Compound & Symmetry & Functional & Electronic permittivity \\
\hline
AlNbO4 & P2/c & ML-r²SCANh & 4.44 \\
molybdenum trioxide & C2/m, #12 & ML-r²SCAN and r²SCAN+rVV10 & 4.66 \\
CaYP7O20 & C2/c & ML-HSE06 & 2.43 \\
La2AgF7 & R-3m & ML-r2SCAN & 2.63 \\